These calculated values have been blurred a little, so none is exact.

The approximate r2SCAN (VASP, unrelaxed, spin orbit: False) number for the ΔΦ$_{Bn}$ of the indium impurity occupying germanium site 3 in plane 3, surrounded by 2 Ge and 2 Si, at an amorphous Ti$_{0.50}$(Si,Ge)0.50 contact on Si$_{0.5}$Ge$_{0.5}$ (sample 10) is about 0.46 eV.
The approximate r2SCAN (VASP, relaxed, spin orbit: False) number for the ΔΦ$_{Bn}$ of In in a void of the film (site 1, with 3 Ti and 7 Si as neighbours) at a contact of amorphous Ti0.50Si0.50 on Si, sample 7 is -0.02 eV.
In the approximate r2SCAN (VASP, relaxed) description of B substituting for Si in atomic plane 2 of the interface between amorphous Ti$_{0.50}$(Si,Ge)0.50 and Si$_{0.5}$Ge$_{0.5}$ (site 1, coordinated by 1 Ge and 3 Si, sample 13), the ΔΦ$_{Bn}$ is about 0.05 eV.
The approximate r2SCAN (VASP, unrelaxed) value of the ΔΦ$_{Bn}$ for substitutional Se on Ge site 6 (3 Ti, 3 Ge and 2 Si neighbors) in plane 1 of the amorphous Ti$_{0.50}$(Si,Ge)0.50/Si$_{0.5}$Ge$_{0.5}$ contact (wide sample 3) is -0.1 eV.
This section concerns P for Ge in the film (site 2, with 3 Ti and 3 Si as neighbours) at a contact of amorphous Ti0.50(Si,Ge)0.50 on Si0.5Ge0.5, sample 17, whose ΔΦ$_{Bn}$ in approximate HSE06 with spin–orbit coupling is 0.1 eV.
Note on the aluminum dopant occupying germanium site 4 in atomic plane 2, surrounded by 1 Ti, 3 Ge and 1 Si atoms, in sample 4 of the interface between Si$_{0.5}$Ge$_{0.5}$ and amorphous Ti$_{0.33}$(Si,Ge)0.67: ΔΦ$_{Bn}$ with approximate r2SCAN (VASP, relaxed) is 0.28 eV.
The table lists the approximate r2SCAN (Ansatz, on VASP's structure) ΔΦ$_{Bn}$ for substitutional P on Si site 1 (4 Si neighbors) in layer 2 of the a-Ti$_{0.50}$(Si,Ge)0.50/Si$_{0.5}$Ge$_{0.5}$ contact (sample 3) as about -0.3 eV.
The ΔΦ$_{Bn}$ obtained with approximate r2SCAN (VASP, relaxed) for In substituting for Si in atomic plane 3 of the interface between amorphous Ti$_{0.50}$(Si,Ge)0.50 and Si$_{0.5}$Ge$_{0.5}$ (site 1, coordinated by 2 Ge and 2 Si, sample 3) is 0.22 eV.
The approximate r2SCAN (VASP, relaxed) number for the ΔΦ$_{Bn}$ of Al for Si in plane 2 (site 4, with 1 Ti and 4 Si as neighbours) at a contact of amorphous Ti0.50Si0.50 on Si, sample 4 is 0.27 eV.
Approximate HSE06 with spin–orbit coupling puts the ΔΦ$_{Bn}$ for substitutional P on Si site 3 (4 Si neighbours) in plane 5 of the a-Ti$_{0.50}$(Si,Ge)0.50/Si$_{0.5}$Ge$_{0.5}$ interface (wide sample 4) at -0.27 eV.
The approximate r2SCAN (VASP, relaxed) result for the ΔΦ$_{Bn}$ of the P-doped a-Ni$_{0.50}$Si$_{0.50}$/Si contact (sample 3, dopant on Si site 1 in plane 2, with 4 Si neighbors) is about -0.53 eV.
With the approximate r2SCAN (VASP, relaxed, cutoff ev: 420, datasets: semicore, spin orbit: False) functional, the ΔΦ$_{Bn}$ for In for Si in the film (site 1, with 4 Ti and 3 Si as neighbours) at a contact of amorphous Ti0.50Si0.50 on Si, sample 3 works out to 0.1 eV.
